According to ML-r²SCAN with HSE06 band edges, RhO2/Si(001) (remark: this method failed a lab check) has a φ_Bn of 0.61 eV. At the ML-r²SCAN with HSE06 band edges level, Hf2Cu on GaN(10-10) (remark: this method failed a lab check) shows a φ_Bn of 0.62 eV. According to ML-r²SCAN with HSE06 band edges, ErPt3/AlN(000-1) (remark: this method failed a lab check; 4f levels left out) has a φ_Bn of 3.08 eV. According to ML-r²SCAN with HSE06 band edges, Yb3Ge5 on H-terminated diamond(110) (remark: this method failed a lab check) has a φ_Bn of 4.28 eV. According to ML-r²SCAN with HSE06 band edges, HfC/β-Ga2O3(001) (remark: this method failed a lab check) has a φ_Bn of -0.13 eV. According to ML-r²SCAN with HSE06 band edges, ScB2/Si(001) (remark: this method failed a lab check) has a φ_Bn of 0.29 eV. At the ML-r²SCAN with HSE06 band edges level, HfNi2Si2 on CdS(0001) (remark: this method failed a lab check) shows a φ_Bn of -0.15 eV. According to ML-r²SCAN with HSE06 band edges, Hf5Si3/CdZnTe2(001) (remark: this method failed a lab check) has a φ_Bn of 0.74 eV. At the ML-r²SCAN with HSE06 band edges level, NbRh3/InAs(110) (remark: this method failed a lab check) shows a φ_Bn of -0.37 eV. According to ML-r²SCAN with HSE06 band edges, YPb2/AlAs(001) (remark: this method failed a lab check) has a φ_Bn of 0.51 eV. At the ML-r²SCAN with HSE06 band edges level, Sc3Si5/4H-SiC(0001) (remark: this method failed a lab check) shows a φ_Bn of 1.22 eV. According to ML-r²SCAN with HSE06 band edges, YPb3 on AlN(000-1) (remark: this method failed a lab check) has a φ_Bn of 2.40 eV.